Approximate values from a learned model (not calculations):

compound & symmetry & case & functional & mode-heat-capacity-weighted average anharmonic linewidth as a percentage of frequency \\
\hline
CaSnSbAs & I212121, no. 24 & temp. 300 K & ML-r²SCAN+rVV10 & 3.72 \\
Sm2RuS2O4 & P1, no. 1 & temp. 300 K & ML-r2SCAN & 2.40 \\
Cd3SrO4 & Pmn21, no. 31 & temp. 300 K & ML-r2SCAN & 1.76 \\
Ba4LiN3 & Pm, no. 6 & temp. 300 K & ML-r2SCAN & 5.88 \\
ordered AgAlTe1.5S0.5 & C2, no. 5 & temp. 300 K & ML-r2SCAN & 4.01 \\
ZnAu2(SO4)4 & C2/m & at 300 K & ML-r2SCAN & 2.96 \\
InOBr & Pnma & at 300 K & ML-r²SCAN+rVV10 & 2.40 \\
DyErTe2S & R-3m & at 300 K & ML-r²SCAN+rVV10 & 1.74 \\
Mn2FeTaO6 & R3, no. 146 & temp. 300 K & ML-r²SCAN+U & 2.99 \\
Hg2ZnSiS4 & Pc & at 300 K & ML-r2SCAN & 4.86 \\
CaFe3O(VO4)3 & P21/m, no. 11 & temp. 300 K & ML-r²SCAN+U & 2.99 \\
TlHoS2 & R-3m, no. 166 & temp. 300 K & ML-r²SCAN+rVV10 & 3.40 \\
RuPtAsO6 & P4mm & at 300 K & ML-r²SCAN+U & 0.82 \\
Pd2ScAlO6 & R3, no. 146 & temp. 300 K & ML-r²SCAN+U & 1.36 \\
Ba2MgB6O12 & R-3 & at 300 K & ML-r2SCAN & 3.24 \\
Zn2P2C6 & R-3, no. 148 & temp. 300 K & ML-r²SCAN+rVV10 & 1.69 \\
K2GeP2 & Ibam, no. 72 & temp. 300 K & ML-r²SCAN+rVV10 & 2.75 \\
SrGa2C2 & P-3m1, no. 164 & temp. 300 K & ML-r2SCAN & 1.11 \\
Mn2FeVO6 & R3, no. 146 & temp. 300 K & ML-r²SCAN+U & 3.29 \\
Rb2Zn(SeO3)2 & R-3m, no. 166 & temp. 300 K & ML-r2SCAN & 5.23 \\
TaIrS4 & Cmc21 & at 300 K & ML-r²SCAN+rVV10 & 0.65 \\
K2Ta2CdSnO9 & P21, no. 4 & temp. 300 K & ML-r2SCAN & 3.51 \\
Ga3V5O12 & I212121, no. 24 & temp. 300 K & ML-r²SCAN+U & 0.98 \\
NSOF7 & P1 & at 300 K & ML-r2SCAN & 7.53 \\
BaY6Al2Se8S5 & Cc, no. 9 & temp. 300 K & ML-r²SCAN+rVV10 & 2.65 \\
LaSeCl & Pnma, no. 62 & temp. 300 K & ML-r²SCAN+rVV10 & 1.63 \\
AsCoO(SeO4) & P21/c & at 300 K & ML-r²SCAN+U & 2.07 \\
Er3Lu5O12 & Ia-3d, no. 230 & temp. 300 K & ML-r2SCAN & 3.77 \\
double perovskite Sr2NdTaO6 & - & temp. 300 K & ML-r2SCAN & 3.91 \\
NbCd4SbN6 & Pca21, no. 29 & temp. 300 K & ML-r2SCAN & 0.99 \\
ZnGa2SnAs4 & I-42m, no. 121 & temp. 300 K & ML-r²SCAN+rVV10 & 0.60 \\
Zn2Si2NP3 & C2, no. 5 & temp. 300 K & ML-r2SCAN & 0.78 \\